Surrogate-model predictions (not simulated directly)

SrCrO4 (I41/amd) by ML-DFT (r2SCAN) => cohesion energy 5.34 eV per atom
MoMnPd14 (#123) by ML-DFT (r2SCAN) => cohesion energy 4.29 eV per atom
Pr3PaTa2O12 (#1) by ML-DFT (r2SCAN) => cohesion energy 7.41 eV per atom
GdTiO3 (#146) by ML-DFT (r2SCAN) => cohesion energy 6.87 eV per atom
MoCuZn2 (#123) by ML-DFT (r2SCAN) => cohesion energy 3.19 eV per atom
Tm10Sb3Ru3 (#193) by ML-DFT (r2SCAN) => cohesion energy 5.12 eV per atom
CaPdGa11 (#12) by ML-DFT (r2SCAN) => cohesion energy 3.04 eV per atom
V2CoPt5 (#11) by ML-DFT (r2SCAN) => cohesion energy 5.76 eV per atom
Na2Ba5Si4O14 (#2) by ML-DFT (r2SCAN) => cohesion energy 5.93 eV per atom
Ag2TeSeF12 (Fm-3m) by ML-DFT (r2SCAN) => cohesion energy 3.01 eV per atom
Sr2RhMnN (#123) by ML-DFT (r2SCAN) => cohesion energy 4.00 eV per atom
CsKY2ZrTe6 (#12) by ML-r2SCAN+rVV10 => cohesion energy 4.31 eV per atom
CuAgHgTe2 (#67) by ML-r2SCAN+rVV10 => cohesion energy 2.63 eV per atom
C6H8N2O4 (P21/c) by ML-r2SCAN+rVV10 => cohesion energy 4.70 eV per atom
KBiCuCl6 (#5) by ML-r2SCAN+rVV10 => cohesion energy 3.00 eV per atom
Si8AgSb4Au3 (I-42d) by ML-DFT (r2SCAN) => cohesion energy 3.69 eV per atom
Sc2V4Si3N3 (C2/c) by ML-DFT (r2SCAN) => cohesion energy 5.69 eV per atom
ScPtCdZn (P-3m1) by ML-DFT (r2SCAN) => cohesion energy 3.73 eV per atom
C6H4Cl2N2O (C2/c) by ML-r2SCAN+rVV10 => cohesion energy 4.88 eV per atom
AuMo2O6 (#136) by ML-r2SCAN+rVV10 => cohesion energy 5.24 eV per atom
TaIBr3 (#71) by ML-r2SCAN+rVV10 => cohesion energy 3.78 eV per atom
ZrNi7Ge2 (#139) by ML-DFT (r2SCAN) => cohesion energy 4.87 eV per atom
P5H2Cl2OF15 (#121) by ML-r2SCAN+rVV10 => cohesion energy 3.88 eV per atom
Ga2InSbTe6 (#12) by ML-r2SCAN+rVV10 => cohesion energy 2.91 eV per atom
YNb2Ge2 (#139) by ML-DFT (r2SCAN) => cohesion energy 5.62 eV per atom
CuUF6 (#148) by ML-DFT (r2SCAN) => cohesion energy 4.91 eV per atom
Nb6Fe3Ru3Rh5 (#115) by ML-DFT (r2SCAN) => cohesion energy 6.14 eV per atom
CaFeNiRh2Au5 (#47) by ML-DFT (r2SCAN) => cohesion energy 4.11 eV per atom
Ca2MgAg3Bi4 (P-4m2) by ML-r2SCAN+rVV10 => cohesion energy 2.94 eV per atom
Sc6Sr2In (#69) by ML-DFT (r2SCAN) => cohesion energy 3.34 eV per atom
LiSn4Se8 (#166) by ML-DFT (r2SCAN) => cohesion energy 3.23 eV per atom
W2Ni7Ru (#12) by ML-DFT (r2SCAN) => cohesion energy 5.51 eV per atom